Estimated by a model fitted to DFT

{"formula": "monoclinic HfO2", "sg": "P21/c", "case": "As on Hf's site next to a vacancy of Hf", "xc": "ML-HSE06", "remark": "shallow levels aren't counted", "transition level above valence band (-5/-7) [eV]": 5.57}
{"formula": "β-Ga2O3", "case": "complex of Al on the Ga sublattice and Ga on the O sublattice at nearest-neighbour separation", "xc": "ML-estimated HSE06", "remark": "shallow levels aren't counted", "+3/+1 charge-state transition energy above the VBM [eV]": 2.58}